According to ML-DFT (r2SCAN), a (2 0 1) slab of Mn4PtW in Cmce has a workfunction of 4.38 eV.
According to ML-HSE06+SOC, the Al0.375Ga0.625As0.8125P0.1875/GaAs interface grown on Ge(110) (remark: this method failed a lab check) has an Ec(second layer) - Ec(first layer) of -0.33 eV.